## monoclinic AsPRu (space group P2_1/c)
ML-r2SCAN results
hole mass: 0.63 m_e

## monoclinic Na3Pu2Te6Y (space group C2/m)
ML-r2SCAN+rVV10 results
hole mass: 1.32 m_e